## C₁₁H₁₀Cl₂N₂O₉ (P2₁2₁2, #18)
ML-HSE06 hybrid DFT results
ε∞: 2.7